{"formula": "GeSe2F12", "sg": "Pnnm", "xc": "ML-r2SCAN meta-GGA", "hole mass [m_e]": 6.4}
{"formula": "rhombohedral TiNb3O6", "sg": "R-3, #148", "xc": "ML-r2SCAN+U", "hole mass [m_e]": 2.26}
{"formula": "orthorhombic Ga6BO6N3", "sg": "Cmcm, #63", "xc": "ML-r2SCAN meta-GGA", "hole mass [m_e]": 2.77}
{"formula": "tetragonal Ra2RuVO6", "sg": "I4/mmm, #139", "xc": "ML-r2SCAN+U", "hole mass [m_e]": 2.95}
{"formula": "AgGaIn2Sn2S8", "sg": "Imm2", "xc": "ML-r2SCAN meta-GGA", "hole mass [m_e]": 1.26}
{"formula": "monoclinic GaHfF7", "sg": "P2_1/c, #14", "xc": "ML-r2SCAN meta-GGA", "hole mass [m_e]": 16.3}
{"formula": "triclinic Ag2PtNp2(C2O4)6·4H2O", "sg": "P-1, #2", "xc": "ML-r2SCAN+U", "hole mass [m_e]": 18.3}
{"formula": "AlF3", "sg": "R-3c", "xc": "ML-r2SCAN meta-GGA", "hole mass [m_e]": 5.8}
{"formula": "Li9TiCrGe2N9", "sg": "Cc", "xc": "ML-r2SCAN meta-GGA", "hole mass [m_e]": 2.63}
{"formula": "tetragonal Na2LaTlF8", "sg": "I-4m2, #119", "xc": "ML-r2SCAN meta-GGA", "hole mass [m_e]": 4.6}
{"formula": "orthorhombic Na2ZnSi2O6", "sg": "Fdd2, #43", "xc": "ML-r2SCAN meta-GGA", "hole mass [m_e]": 7.9}
{"formula": "tetragonal Gd3YLu4Si8O28", "sg": "I-42m, #121", "xc": "ML-r2SCAN meta-GGA", "hole mass [m_e]": 8.7}
{"formula": "H34C31", "sg": "P-1", "xc": "ML-r2SCAN+rVV10", "hole mass [m_e]": 8.2}
{"formula": "BaMg2IrO5", "sg": "P21/c", "xc": "ML-r2SCAN meta-GGA", "hole mass [m_e]": 4.5}
{"formula": "triclinic BaFe(AlO3)2", "sg": "P-1, #2", "xc": "ML-r2SCAN+U", "hole mass [m_e]": 6.4}
{"formula": "triclinic C24Br16HgMn2B4S6Sb2", "sg": "P-1, #2", "xc": "ML-r2SCAN+rVV10", "hole mass [m_e]": 10.1}
{"formula": "rhombohedral Sn3Bi2Te2S4", "sg": "R-3m, #166", "xc": "ML-r2SCAN+rVV10", "hole mass [m_e]": 0.285}
{"formula": "orthorhombic K2CdSi", "sg": "Cmcm, #63", "xc": "ML-r2SCAN meta-GGA", "hole mass [m_e]": 1.07}
{"formula": "monoclinic Ge10K6F4O4", "sg": "P2_1/c, #14", "xc": "ML-r2SCAN+rVV10", "hole mass [m_e]": 0.90}
{"formula": "NaPtBr5", "sg": "C2/c", "xc": "ML-r2SCAN+rVV10", "hole mass [m_e]": 2.23}
{"formula": "orthorhombic RbMgInF6", "sg": "Imma, #74", "xc": "ML-r2SCAN meta-GGA", "hole mass [m_e]": 6.9}
{"formula": "V2Ir2SnSb", "sg": "I-42d", "xc": "ML-r2SCAN meta-GGA", "hole mass [m_e]": 1.55}
{"formula": "monoclinic Gd7ScMo12O48", "sg": "Cm, #8", "xc": "ML-r2SCAN meta-GGA", "hole mass [m_e]": 20.6}
{"formula": "Mg2Sn3O8", "sg": "R-3m", "xc": "ML-r2SCAN meta-GGA", "hole mass [m_e]": 3.6}
{"formula": "orthorhombic Ba2SrTeO6", "sg": "Aea2, #41", "xc": "ML-r2SCAN meta-GGA", "hole mass [m_e]": 4.0}
{"formula": "monoclinic Cd4B6O13", "sg": "P2_1, #4", "xc": "ML-r2SCAN meta-GGA", "hole mass [m_e]": 7.5}
{"formula": "monoclinic CsLa10B3Se2N6O15", "sg": "C2/c, #15", "xc": "ML-r2SCAN meta-GGA", "hole mass [m_e]": 6.0}
{"formula": "hexagonal Rb5Mg2NpTlBr15", "sg": "P6_3/mmc, #194", "xc": "ML-r2SCAN+U+rVV10", "hole mass [m_e]": 6.4}
{"formula": "monoclinic Rb2Hf3U2Ag2Mo3O23", "sg": "C2, #5", "xc": "ML-r2SCAN meta-GGA", "hole mass [m_e]": 9.9}
{"formula": "triclinic CuSiCl6", "sg": "P-1, #2", "xc": "ML-r2SCAN meta-GGA", "hole mass [m_e]": 8.7}
{"formula": "orthorhombic Ca5In2As6", "sg": "Pbam, #55", "xc": "ML-HSE06 with spin-orbit coupling where it matters, averaged at 300 K, over all directions", "mean hole mass in HSE06 [mₑ]": 0.44}
{"formula": "triclinic Mg3CoFeS5", "sg": "P1, #1", "xc": "ML-r2SCAN meta-GGA", "hole mass [m_e]": 9.0}